# Values estimated by a neural network for possibly hypothetical materials (not calculations)

## Hf in P63/mmc, dilute Fe solute
ML-r2SCAN meta-GGA results
heat of solution with respect to the pure elemental solute: 1.12 eV

## In₂ZnTeS₃ in I-4
ML-r2SCAN meta-GGA results
shear modulus: 20.0 GPa

## Zr₀.₆Ti₀.₄O₁.₇₁N₀.₁₉/4H-SiC interface
ML-r2SCAN with hybrid band edges results
remark: a learned potential made the glass; this method failed a lab check
electron injection barrier: -0.36 eV

## Zn₂SeS in R3m, point defect Pt_{Zn}
ML-r2SCAN with HSE06 band edges results
remark: further charges may be stable
(0/−1) CTL above the VBM: 1.65 eV

## BiCd₂Ba in R3m
ML-r2SCAN meta-GGA results
shear modulus: 15.4 GPa

## GaAs₀.₃₁₂₅Sb₀.₆₈₇₅/Si₀.₂₁₈₇₅Ge₀.₇₈₁₂₅ heterostructure (substrate: InP(001))
ML-HSE06 with spin–orbit coupling results
remark: this method failed a lab check
valence band offset of GaAs₀.₃₁₂₅Sb₀.₆₈₇₅ with respect to Si₀.₂₁₈₇₅Ge₀.₇₈₁₂₅: 0.02 eV

## FeRhB₂ in Pmn2₁
ML-DFT (PBEsol) results
bulk modulus B: 295 GPa

## Fd-3m ZrMo₂(110) grown on C2/m CuAl(001)
ML-r2SCAN+rVV10 results
remark: this method failed a lab check
work of separation per unit area: 4.28 J m-2

## Ca5In2Sb2P4 in Pbam
ML-r2SCAN meta-GGA results
remark: without LO-TO splitting
ω_max(Γ): 331 1/cm

## Nb₂Sr₂O₇ in Cmc2₁, point defect Liᵢ
ML-r2SCAN with HSE06 band edges results
remark: further charges may be stable
(+1/0) CTL above the VBM: 4.01 eV

## Co₃YP₂ in C2/m
ML-r2SCAN meta-GGA results
shear modulus: 109 GPa

## Mg4HgSe5 in P63/mmc
ML-HSE06+D3 results
estimated band-gap energy: 1.23 eV

## Zr₂CaSr₄O₆S₂ in P-4m2, point defect Va_{S}⁰, S-rich
ML-r2SCAN meta-GGA results
ΔEf: 5.12 eV

## Li₂Sr₄O₁₀ in C2/m, point defect Hᵢ
an ML model of the study of a defect (r2SCAN+rVV10, against HSE06's band edges) results
remark: further charges may be stable
mid-gap defect formation energy in the most favourable chemical-potential limit: 0.14 eV

## Sc8RhCu2 in C2/m
ML-r2SCAN meta-GGA results
shear modulus: 36.6 GPa

## LuKSiO₄ in P31c
ML-r2SCAN meta-GGA results
r2SCAN high-frequency relative permittivity: 2.90